ML estimates for real and hypothetical materials (not first-principles results):

When HoNi4Zn8 (I4/mmm) is calculated with ML-r2SCAN meta-GGA, the plasma energy is 4.82 eV.

We ran ML-r2SCAN meta-GGA on PdTiS2 (P63/mmc) and found that its plasma energy is 1.88 eV.

When GaCu5Al (C2/c) is calculated with ML-r2SCAN meta-GGA, the plasma energy is 6.60 eV.

We ran ML-r2SCAN meta-GGA on CoTi3Se6 (R-3) and found that its plasma energy is 1.96 eV.